Estimates for ideal, clean interfaces

[ML-predicted r2SCAN+rVV10] Pm-3m HfRu(110) on Im-3m Ta(100): work of separation = 4.22 J/m²
[ML-predicted r2SCAN+rVV10] P63/mmc MoTe2(0001) on R-3m NaYS2(0001): work of separation = 0.27 J/m²
[ML-predicted r2SCAN+rVV10] Fm-3m Cu(111) on I41md TaP(001): work of separation = 4.22 J/m²
[ML-predicted r2SCAN+rVV10] Pt3Sn (111)/SnO2-ended BaSnO3 (001) stack (remark: this method failed a lab check: a work of adhesion's change between two substrates): work of separation = 1.6 J/m²
[ML-predicted r2SCAN+rVV10] cubic GeTe (100) on top of trigonal Te (10-10): work of separation = 0.33 J/m²
[ML-predicted r2SCAN+rVV10] hexagonal WN (10-10) on top of monoclinic CoGe (001): work of separation = 2.32 J/m²
[ML-predicted r2SCAN+rVV10] monoclinic TaON (11-1) on top of cubic CdTe (100): work of separation = 0.46 J/m²
[ML-predicted r2SCAN+rVV10] Cu (111)/Si-ended RuSi (111) stack (remark: this method has passed no lab check, and failed one on pairs that react): work of separation = 3.16 J/m²
[ML-predicted r2SCAN+rVV10] cubic TiW (111) [bcc (111)] on top of rhombohedral LaCuO3 (01-12): work of separation = 8.18 J/m²
[ML-predicted r2SCAN+rVV10] Pb(111) on ZrC(001) (rock salt structure) (remark: this method has passed no lab check, and failed one on pairs that react): work of separation = 1.27 J/m²
[ML-predicted r2SCAN+rVV10] Sr (111)/SrO (001) stack (remark: this method failed a lab check: a work of adhesion's change between two substrates): work of separation = 0.58 J/m²
[ML-predicted r2SCAN+rVV10] Fm-3m Pb(100) on Fm-3m HgF2(111) (remark: this method failed a lab check: work of separation): work of separation = 1.36 J/m²
[ML-predicted r2SCAN+rVV10] orthorhombic ZrSi (010) on top of B2 TbMg (100): work of separation = 2.73 J/m²
[ML-predicted r2SCAN+rVV10] Fm-3m Pb(100) on Fm-3m LaBi(100): work of separation = 0.83 J/m²
[ML-predicted r2SCAN+rVV10] P21 HfZrO4(001) [ferroelectric hafnia (100)] on I-42d CuBS2(101): work of separation = 0.92 J/m²
[ML-predicted r2SCAN+rVV10] Im-3m Li(110) on P-31m Li2ZrF6(10-11) (remark: this method failed a lab check: work of separation): work of separation = 0.69 J/m²